Machine-learning estimates, not calculations

ML-predicted r2SCAN+rVV10 gives cubic iron(110) on a spinel zinc chromite (100) substrate (remark: this method failed a lab check: work of separation) a work of separation of 2.52 J/m².
ML-predicted r2SCAN+rVV10 predicts that monoclinic molybdenum dioxide (010) on a trigonal Ge2As2Te5(0001) substrate (remark: this method failed a lab check: work of separation) has a work of separation of 0.31 J/m².
ML-predicted r2SCAN+rVV10 predicts that orthorhombic Nb2B3(111) on a tetragonal titanium aluminide (001) substrate has a work of separation of 4.28 J/m².
ML-predicted r2SCAN+rVV10 predicts that cubic Ba3SnO(100) on a hexagonal Zr5Si3(10-10) substrate has a work of separation of 1.84 J/m².